Surrogate-model predictions

{"compound": "Mg1 O1", "space_group": "Fm-3m", "system": "diffusion of interstitial C, rock-salt, q = +2", "method": "ML-estimated DFT (r2SCAN)", "migration barrier [eV]": 2.22}
{"compound": "Si", "space_group": "Fd-3m", "system": "Cl migration by the interstitial mechanism, diamond-cubic, charge -1", "method": "surrogate DFT (r2SCAN)", "migration barrier [eV]": 1.1}
{"compound": "F1 O1 Y1", "space_group": "R-3m", "system": "diffusion of interstitial Ru, rhombohedral, q = +2", "method": "surrogate hybrid DFT (HSE06)", "migration barrier [eV]": 2.44}
{"compound": "O4 Si1 Zr1", "space_group": "I4₁/amd", "system": "diffusion of interstitial vanadium, zircon-type, q = +2", "method": "ML-DFT (r2SCAN)", "migration barrier [eV]": 0.88}
{"compound": "ZnS", "space_group": "F-43m", "system": "Pt migration by the interstitial mechanism, zinc-blende, charge +2", "method": "ML-predicted DFT (r2SCAN)", "migration barrier [eV]": 0.92}
{"compound": "Ge1 O2", "space_group": "P4₂/mnm", "system": "diffusion of Ge-site Ca via Ge vacancies, rutile, q = -6", "method": "surrogate DFT (r2SCAN)", "migration barrier [eV]": 2.52}
{"compound": "Ga2 O3", "space_group": "C2/m", "system": "diffusion of O-site P via O vacancies, β-phase, q = -1", "method": "ML-estimated hybrid DFT (HSE06)", "migration barrier [eV]": 3.89}
{"compound": "Se1 Zn1", "space_group": "F-43m", "system": "diffusion of interstitial In, zinc-blende, q = +3", "method": "ML-predicted hybrid DFT (HSE06)", "migration barrier [eV]": 1.28}